Estimated by a model fitted to DFT

orthorhombic Ir2Si (001) on WC-type zirconium monotelluride (10-10) by estimated r2SCAN+rVV10 -> W_sep 1.5 J/m2
tetragonal titanium aluminide (110) on cubic thorium mononitride (100) by estimated r2SCAN+rVV10 -> W_sep 1.9 J/m2